{"formula": "Cs₄OI₂", "sg": "I4/mmm", "xc": "ML-DFT-r2SCAN", "electronic dielectric permittivity ε_el (r2SCAN meta-GGA)": 2.99}
{"formula": "ordered Hg₀.₂₅Zn₀.₇₅Se", "sg": "Pmn2₁", "xc": "ML-r2SCAN and r2SCAN+rVV10", "high-frequency dielectric constant": 7.24}
{"formula": "Po8Se3SO28", "sg": "P321", "xc": "ML-DFT-r2SCAN", "electronic dielectric permittivity ε_el (r2SCAN meta-GGA)": 4.64}
{"formula": "YCuTeS", "sg": "P3m1", "xc": "ML-DFT-r2SCAN", "high-frequency dielectric constant": 9.1}
{"formula": "KSmTe₂", "sg": "R3̄m", "xc": "ML-r2SCAN and r2SCAN+rVV10", "high-frequency dielectric constant": 6.06}
{"formula": "K₃RuO₄", "sg": "P4₁22", "xc": "ML-DFT-HSE06", "high-frequency dielectric constant": 3.29}
{"formula": "PdGeWO₆", "sg": "P4₂nm", "xc": "ML-DFT-HSE06", "high-frequency dielectric constant": 5.78}
{"formula": "K₂NaMgBr₅", "sg": "Cmc2₁", "xc": "ML-DFT-HSE06", "high-frequency dielectric constant": 2.76}
{"formula": "Sr2LaInSe5", "sg": "Cmc21", "xc": "ML-DFT-r2SCAN", "electronic dielectric permittivity ε_el (r2SCAN meta-GGA)": 6.33}
{"formula": "YAlBr₆", "sg": "C2/c", "xc": "ML-DFT-r2SCAN", "electronic dielectric permittivity ε_el (r2SCAN meta-GGA)": 3.12}
{"formula": "AgMnGaTe₃", "sg": "Pnnm", "xc": "ML-DFT-HSE06", "high-frequency dielectric constant": 8.5}
{"formula": "LiGaF₄", "sg": "Cmcm", "xc": "ML-DFT-r2SCAN", "high-frequency dielectric constant": 2.12}